Surrogate-model predictions

Calculations on the yttrium–carbon complex (Y_Ti–C_O) in anatase (titanium(IV) oxide) with ML-predicted HSE06 (remark: shallow levels aren't counted) yield a charge-state transition level (5+/3+) under the CBM of 1.04 eV.

With ML-HSE06, we obtain for the nitrogen–iodine complex (N_i–I_F) in fluorite calcium difluoride (remark: shallow levels aren't counted) a charge-state transition level (1-/2-) referenced to the VBM of 9.33 eV.

Calculations on Sc on Ga's site next to interstitial Ga in beta-Ga2O3 (C2/m) with ML-HSE06 yield a complex binding energy (isolated defects minus complex) for neutral pair from neutral constituents of 0.22 eV.

Calculations on the copper–beryllium complex (Cu_i–Be_Si) in quartz (silicon(IV) oxide) (P3221, #154) with ML-estimated HSE06 (remark: shallow levels aren't counted) yield a charge-state transition level (1+/0) referenced to the VBM of 2.24 eV.